a-Si0.33Ta0.28Hf0.25Ca0.14O2 by ML-DFT-r2SCAN (remark: a learned potential made the glass) => DC dielectric constant 11.3
amorphous lanthanum aluminum zirconium oxynitride (Al/(La+Al+Zr) = 0.4, Zr/(La+Al+Zr) = 0.09, N/(N+O) = 0.16) by ML-DFT-r2SCAN (remark: a learned potential made the glass) => DC dielectric constant 19.9
a-P0.32C0.68 (density 2.389 g/cm³) by ML-DFT-r2SCAN (remark: a learned potential made the glass) => DC dielectric constant 14.0
a-Si0.06As0.33Sb0.19Se0.42 by ML-DFT-r2SCAN (remark: a learned potential made the glass) => DC dielectric constant 16.0